Predictions of a model fitted to DFT for known or invented materials (not calculations):

Crystal & Space group & Theory & Remark & Result \\
\hline
CuPd(110) bonded to ditantalum boride (101) & - & ML-r²SCAN+rVV10 & this method failed a lab check & work of separation 4.39 J/m^2 \\
Ho$_2$IrO$_5$ (121) surface & No. 87 & ML-r2SCAN & - & specific surface energy 1.21 J/m^2 \\